Machine-learning estimates, not calculations

| Crystal | Space group | System | Method | Remark | Result |
|---|---|---|---|---|---|
| HfO2 | Pca21 | Mg at a site normally held by Hf next to interstitial Ni | ML-HSE06 | shallow levels aren't counted | transition level above valence band (0/-1) 2.88 eV |
| α-Al2O3 | - | Fe_Al-F_i pair | surrogate HSE06 | shallow levels aren't counted | depth of the 0/-1 level below the CBM 5.98 eV |